Surrogate-model predictions

ML-estimated r2SCAN+rVV10 gives Yb (111)/TiO (20-1) a work of separation per unit area of 1.39 J/m².
ML-estimated r2SCAN+rVV10 predicts that Ag₃Sn (100)/CaZn₂P₂ (0001) (remark: this method failed a lab check: work of separation) has a work of separation per unit area of 0.93 J/m².
ML-estimated r2SCAN+rVV10 gives Pm-3m ZrIr3(111) on Fm-3m Ag(100) a work of separation per unit area of 2.93 J/m².
ML-estimated r2SCAN+rVV10 gives Pnma SrNbO3(010) on Pa-3 CuS2(110) a work of separation per unit area of 1.91 J/m².
ML-estimated r2SCAN+rVV10 gives NdCd (110)/TmTl (111) a work of separation per unit area of 1.81 J/m².
ML-estimated r2SCAN+rVV10 predicts that P63/m Nb3Se4(10-10) on Pca21 HfO2(110) (remark: this method failed a lab check: work of separation) has a work of separation per unit area of 1.66 J/m².
ML-estimated r2SCAN+rVV10 gives Bi₂Te₂S (0001)/Cu₂HgSiS₄ (010) a work of separation per unit area of 0.27 J/m².
ML-estimated r2SCAN+rVV10 predicts that Ba₃SnO (110)/LiPb (11-20) has a work of separation per unit area of 0.69 J/m².